Estimates from a network trained on simulations for known or invented materials (not simulated directly).

ML-r2SCAN+U predicts that Fe11O16 (space group P63mc) has an electron effective mass m* of 4.0 m₀.
ML-r2SCAN+rVV10 gives Y as a dilute alloying solute in P (phosphorus) (space group No. 64) a solution energy E_sol (elemental solute reference) of -1.27 eV.
ML-r2SCAN gives Mo3 Ta5 (space group No. 229) a shear elastic modulus of 65 GPa.
ML-rev-vdW-DF2 predicts that TiOSe (space group P21/m) has an estimated band gap Eg of 0.08 eV.
ML-r2SCAN gives Al1 Ca5 N4 (space group No. 44) a shear elastic modulus of 33.0 GPa.
ML-r2SCAN predicts that TiCoIrAl (space group F-43m) (remark: without LO-TO splitting) has a highest-frequency Γ mode without LO–TO splitting of 334 1/cm.
ML-r2SCAN gives In1 Zr3 (space group No. 223) (remark: without LO-TO splitting) a highest-frequency Γ mode without LO–TO splitting of 195 1/cm.
ML-r2SCAN+rVV10 predicts that Cr2 Ga1 Te6 (space group No. 162) has a bulk modulus of 44.6 GPa.